Throughout this document, values are a machine-learned model's estimates of what the named functional would produce, not calculations or measurements. Some random noise has been added.

The estimated HSE06 prediction for the defect binding energy (pair and separate parts all uncharged, positive means bound) of a complex of Hf on the Si sublattice and vanadium on the Si sublattice at nearest-neighbour separation in SiGe, ordered as zinc blende (the real alloy is random) is about 0.8 eV.
Next is B at an interstitial site and the Zr interstitial on neighbouring sites in germanium, where estimated HSE06 puts the pairing energy (isolated neutral defects minus neutral pair, positive if bound) at about 1.55 eV.
In estimated HSE06, the association energy (energy released on pairing, with all species neutral) associated with the C_i defect adjacent to Cr at an interstitial site in silicon is 1.5 eV.
Question: For the 1NN complex of In occupying one Si site with Ni occupying one Ge site in SiGe (F-43m), what is the binding energy (cost of moving the two defects far apart, all species neutral) in estimated HSE06? Answer: 0.2 eV.
If estimated HSE06 is used for the nearest-neighbour pair of La at a site normally held by Ge and Hf substituting for Ge in Ge, the resulting neutral-pair binding energy is 2.2 eV.
The table lists the estimated HSE06 pair binding strength (energy by which the neutral pair lies below its separate neutral constituents) for the nearest-neighbour configuration of one vanadium atom in an interstitial position and the Cu_i defect in germanium as 1.01 eV.
Estimated HSE06 pair stabilization energy (energy saved by combining two neutral defects into a neutral complex) for the Pd_Si substitutional defect as a nearest neighbour of Co substituting for Si in Si (Fd-3m): about 0.37 eV.
Density functional theory with estimated HSE06 puts the association energy (energy released on pairing, with all species neutral) for a defect pair in Ge with a substitutional Li atom next to N at an interstitial site at 1.7 eV.
For a substitutional C atom with substitutional Ta on the Ge site as its nearest neighbour in germanium, we find the estimated HSE06 binding energy (drop in energy from two distant neutral defects to one neutral pair) to be about 1.41 eV.
In this work, the incremental binding energy (separate cluster and interstitial minus the combined complex, all neutral) for the complex formed when one vanadium atom in an interstitial position joins a monovacancy with four Te substituted in its first shell in Si at the estimated HSE06 level is about 0.6 eV.
For substitutional Pt on the Ge site and Se at a site normally held by Si on neighbouring sites in SiGe, the binding energy (cost of moving the two defects far apart, all species neutral) expected from estimated HSE06 is about 1.65 eV.
In the case of silicon containing the Sc_i defect attached to a vacancy with three Al on neighbouring lattice sites, the sequential binding energy (energy with which the preformed neutral cluster holds one further neutral interstitial) from estimated HSE06 is 2.0 eV.
According to estimated HSE06, the neutral complex binding energy for substitutional Pt in the first coordination shell of Te on the Si sublattice in Si (Fd-3m) equals about 2.1 eV.
Method: estimated HSE06; property: incremental interstitial binding energy; structure: a vacancy with three Be on neighbouring lattice sites in Si after capturing an interstitial Ta atom (remark: all defects neutral); value: 3.0 eV.
For the pair binding energy of the first-neighbour pair formed by a single Ru atom replacing Ge and Br substituting for Si in SiGe (remark: all defects neutral), estimated HSE06 yields about 1.8 eV.
